Estimated by a model fitted to DFT

1. β-Ga2O3, In-on-Ga substitution immediately neighbouring one Se atom in place of a host O atom: surrogate HSE06 binding energy (positive if they attract) (In_Ga(0) + Se_O(0) → In_Ga–Se_O(0)) -0.1 eV